Wherever a method is named below, the value is a machine-learned estimate of what it would give, not a calculation or measurement. Some random noise has been added.

The ML-predicted HSE06 hybrid DFT data give the pair binding energy for neutral pair from neutral constituents (> 0 is attractive) for an Ag substitutional on Be neighboring an As substitutional on O in bromellite (beryllium oxide) as about 2.0 eV.
With ML-predicted HSE06 hybrid DFT, the complex binding energy for neutral pair from neutral constituents (energy cost of separating the pair) for P on Si's site next to Y on Si's site in beta-Si3N4 (P63/m) is 5.1 eV.
Result for an interstitial B atom paired with a vanadium substitutional on Zn in ZnTe (F-43m, No. 216), ML-predicted HSE06 hybrid DFT level, complex binding energy (neutral defects, energy cost of separating the pair): 2.5 eV.
The short answer is that the ML-predicted HSE06 hybrid DFT association energy (neutral defects, isolated defects minus complex) for a tantalum interstitial neighboring an iron interstitial in 4H-silicon carbide is 2.6 eV.
We report the ML-predicted HSE06 hybrid DFT pair binding energy (positive if bound) for neutral pair from neutral constituents for a Cu_i-N_O pair in rutile germanium oxide (P42/mnm, #136) as about 2.80 eV.
The value we adopt for the ML-predicted HSE06 hybrid DFT neutral-pair binding energy of a single Ni adatom in the first coordination shell of Nb at a site normally held by W in single-layer WS2 is 1.9 eV.
What does ML-predicted HSE06 hybrid DFT give for the association energy (positive = bound) for neutral defects of a Cr–Ru defect pair (Cr_i–Ru_i) in 2H-WSe2? 1.2 eV.
For the binding energy (positive if they attract) (between neutral defects) for the Cu-Na pair (Cu_In–Na_In) in CuAu-I ordered In0.5Ga0.5As (P-4m2, ordered alloy structure), the ML-predicted HSE06 hybrid DFT value is about 0.28 eV.
